Estimated by a model fitted to DFT

* Pm-3m ScRh3(100)/P63/mmc WSe2(0001): surrogate r2SCAN+rVV10 (remark: this method failed a lab check: work of separation) interface separation energy 1.5 J/m^2
* Im-3m Mo(110)/Pnma SrY2O4(101): surrogate r2SCAN+rVV10 (remark: this method failed a lab check: work of separation) interface separation energy 1.5 J/m^2
* Pm-3m PdCu3(110)/Pm-3m CsCl(110): surrogate r2SCAN+rVV10 (remark: this method failed a lab check: work of separation) interface separation energy 0.6 J/m^2
* P-3m1 Sb2Te(0001)/R-3m PtCoO2(0001): surrogate r2SCAN+rVV10 interface separation energy 3.1 J/m^2
* Fm-3m Pt(111) on P4/mbm Mo3B2(100): surrogate r2SCAN+rVV10 interface separation energy 5 J/m^2
* R-3m RbYS2(0001) on Fm-3m MgO(100): surrogate r2SCAN+rVV10 interface separation energy 0.2 J/m^2
* CuZn(110) in contact with Sn-ended Zr2SnC(0001): surrogate r2SCAN+rVV10 (remark: this method has passed no lab check, and failed one on pairs that react) work of interfacial separation per unit area 2.2 J/m^2
* Pnma ZrPtGe(001)/P63/mmc PtSn(10-11): surrogate r2SCAN+rVV10 interface separation energy 3.1 J/m^2
* I41md TaP(101)/P63/mmc Nb2AlC(0001): surrogate r2SCAN+rVV10 interface separation energy 4.6 J/m^2
* R-3m RbSmO2(10-11)/P63/mmc CaIn2P2(0001): surrogate r2SCAN+rVV10 interface separation energy 0.7 J/m^2
* P-6m2 WC(10-11) on R-3m Ca2PI(0001): surrogate r2SCAN+rVV10 (remark: this method failed a lab check: work of separation) interface separation energy 0.4 J/m^2
* P-6m2 WC(10-10)/P21/m TaS3(10-2): surrogate r2SCAN+rVV10 interface separation energy 0.7 J/m^2
* I4/mmm In(110)/P63/mmc Ho(10-11): surrogate r2SCAN+rVV10 interface separation energy 2.3 J/m^2
* Pm-3m SrTl(110)/Fm-3m Co2MnSn(100): surrogate r2SCAN+rVV10 interface separation energy 2.6 J/m^2
* Pm-3m NdZn(110)/Fm-3m PtSn2(110): surrogate r2SCAN+rVV10 interface separation energy 2.2 J/m^2
* Fd-3m Si(110) on Fd-3m Ge(100): surrogate r2SCAN+rVV10 interface separation energy 2 J/m^2
* R-3m NaInSe2(10-14) on Pnma CsPbBr3(010): surrogate r2SCAN+rVV10 interface separation energy 0.5 J/m^2
* P4/nmm HfSiS(001)/Pm-3m LaSn3(100): surrogate r2SCAN+rVV10 interface separation energy 1 J/m^2
* R-3m KPrS2(0001)/Fm-3m HfO2(111): surrogate r2SCAN+rVV10 interface separation energy 0.3 J/m^2
* Fm-3m NaCl(110)/I-42d CuAlSe2(110): surrogate r2SCAN+rVV10 interface separation energy 0.7 J/m^2
* P6/mmm ThNi2(10-11)/P6/mmm TiB2(0001): surrogate r2SCAN+rVV10 interface separation energy 5 J/m^2
* P2/c MgWO4(010)/Pnma Ca2Si(100): surrogate r2SCAN+rVV10 interface separation energy 0.9 J/m^2
* Pm-3m TbMg(100)/I-42d ZnSiAs2(100): surrogate r2SCAN+rVV10 (remark: this method failed a lab check: work of separation) interface separation energy 2.5 J/m^2
* R-3m KErTe2(11-20)/C2/m Sc2Si2O7(110): surrogate r2SCAN+rVV10 interface separation energy 0.6 J/m^2
* Pm-3m ScRh3(111)/Fm-3m Cu(100): surrogate r2SCAN+rVV10 interface separation energy 3.6 J/m^2
* Rh(111) in contact with C54-type TiSi2(010): surrogate r2SCAN+rVV10 (remark: this method has passed no lab check, and failed one on pairs that react) work of interfacial separation per unit area 4.7 J/m^2
* F-43m HfPdSn(110)/R3m InSe(0001): surrogate r2SCAN+rVV10 interface separation energy 0.8 J/m^2
* Fm-3m Pt(100)/P-3m1 Pr2O2Se(01-11): surrogate r2SCAN+rVV10 (remark: this method failed a lab check: work of separation) interface separation energy 1.9 J/m^2
* I4/mcm Mo5Si3(101)/R-3m PdCoO2(0001): surrogate r2SCAN+rVV10 interface separation energy 5.4 J/m^2
* Pm-3m SrTiO3(100)/Pnma PbCl2(100): surrogate r2SCAN+rVV10 interface separation energy 0.4 J/m^2
* P63/mcm Sc5Ge3(0001)/P6/mmm ThNi2(0001): surrogate r2SCAN+rVV10 interface separation energy 3.6 J/m^2
* Pnnm FeAs2(001)/Immm K2PtS2(011): surrogate r2SCAN+rVV10 interface separation energy 0.7 J/m^2